Machine-learning estimates, not calculations

Magnesium on the hafnium site paired with an extra, interstitial iron atom in monoclinic HfO2 was studied in ML-estimated HSE06, where its binding energy (positive if they attract) (Mg_Hf(-2) + Fe_i(+3) → Mg_Hf–Fe_i(+1)) equals 2.58 eV.